A fitted model's guesses for real and hypothetical materials

an ML model of an optimally tuned hybrid with spin-orbit coupling run on ordered Mg0.5Zn0.5SiP2 [No. 82] finished: predicted band gap = 2.18 eV
ML-HSE06 run on ordered MgTe0.25S0.75 [No. 160] finished: predicted band gap = 1.96 eV
ML-HSE06 run on AsMg3P2Y [No. 164] finished: predicted band gap = 1.24 eV
ML-HSE06 run on H4LiO3PSe [No. 14] finished: predicted band gap = 5.49 eV
ML-HSE06 run on CsH8N3 [No. 89] finished: predicted band gap = 4.18 eV
ML-HSE06 run on Ba5La3O [Pnma] finished: predicted band gap = 0.00 eV
ML-HSE06 run on ordered LiIn0.5Al0.5S2 [No. 7] finished: predicted band gap = 4.00 eV
ML-HSE06 run on AtBr2Sb [No. 12] finished: predicted band gap = 2.21 eV
ML-HSE06 run on CrO4Tl [No. 62] finished: predicted band gap = 2.82 eV
ML-HSE06 run on CsGe2P3Si [No. 62] finished: predicted band gap = 1.93 eV
ML-HSE06 run on Ac2Be3Ge2H6Mg [No. 166] finished: predicted band gap = 0.85 eV
ML-HSE06 run on KHTeO5·H2O [No. 15] finished: predicted band gap = 4.95 eV
ML-HSE06 run on Ag2LaY [No. 123] finished: predicted band gap = 0.00 eV
ML-HSE06 run on AsCd4Li3S8 [No. 8] finished: predicted band gap = 1.69 eV
ML-HSE06 run on Al2CaO6Sn [No. 42] finished: predicted band gap = 4.88 eV
ML-HSE06 run on C6H17AsIr2O5 [P-1] finished: predicted band gap = 3.83 eV